* Zr40S32Sb28 glass: ML-r2SCAN with HSE06's shift (remark: a learned potential made the glass; this method failed a lab check) estimated Tauc-plot optical bandgap 1.79 eV
* Si0.86Mg0.14O0.57N0.86 glass: ML-r2SCAN with HSE06's shift (remark: a learned potential made the glass; this method failed a lab check) estimated Tauc-plot optical bandgap 4.99 eV
* amorphous Si14Se86: ML-r2SCAN with HSE06's shift (remark: a learned potential made the glass; this method failed a lab check) estimated Tauc-plot optical bandgap 1.63 eV
* amorphous B63Si24Ba13 oxide: ML-r2SCAN with HSE06's shift (remark: a learned potential made the glass; this method failed a lab check) estimated Tauc-plot optical bandgap 6.99 eV